Read every value below as a machine-learned estimate of what the stated method would give, not as a calculation or measurement. Some random noise has been added.

The ML-HSE complex binding energy (> 0 is attractive) for neutral pair from neutral constituents for the complex formed by a Cu-on-Ge substitution and a Pt-on-Si substitution in zinc blende Si0.5Ge0.5 (#216, an ordered alloy) is 0.7 eV.
In the case of the Os(0001)/YF3(001) boundary decorated with 12.6 S atoms per square nanometre (remark: not checked against measurements), the impurity-modified work of separation from ML-r²SCAN is 0.2 J/m2.
ML-r²SCAN puts the relaxed film-substrate work of separation for the Ta(110)/C-terminated Ti3AlC(111) boundary decorated with Cl at 0.21 monolayer coverage (remark: not checked against measurements) at 2.8 J/m2.
In the ML-HSE description of the Ga_Ti–Te_O center in anatase TiO2, the binding energy (positive if they attract) (between neutral defects) is about 1.3 eV.
Evaluating the work of separation after relaxation for the TiN(001)/B-terminated Ta2B(001) interface with 0.44 ML of C (remark: this method has passed no lab check, and failed one on pairs that react) with ML-r2SCAN+rVV10 gives about 0.9 J/m2.
Method: ML-HSE; property: E_bind (energy released on pairing) for neutral pair from neutral constituents; structure: the B-Mg pair (B_Ga–Mg_Ga) in zinc-blende gallium antimonide; value: about 0.9 eV.
